| crystal | symmetry | theory | incompressibility [GPa] |
|---|---|---|---|
| CsNb2Te4 | C2/m | ML-r²SCAN+rVV10 | 33.9 |
| Sc6TeO12 | R-3, #148 | ML-r2SCAN | 185 |
| Pd5Pt2Cu | Immm, #71 | ML-r2SCAN | 199 |
| Co3AlTe2 | P63/mmc, #194 | ML-r²SCAN+D4 | 41.0 |
| Fe4Si3 | I-43d, #220 | ML-r2SCAN | 167 |
| Ti2Sn3Sb2Se9 | I-42m, #121 | ML-r²SCAN+rVV10 | 30.1 |
| Sr2CaSnN | P4/mmm, #123 | ML-r²SCAN+rVV10 | 50.7 |
| CaYCuSe3 | P21/m, #11 | ML-r2SCAN | 51.8 |
| Ca5Fe12Si5Ni8 | P1, #1 | ML-r2SCAN | 112 |
| Hf9Sc8Al3Ni4 | P-3m1, #164 | ML-r2SCAN | 96 |
| BaCuSi | P213 | ML-r2SCAN | 56 |
| Li2NiSnO4 | Pm, #6 | ML-r2SCAN | 119 |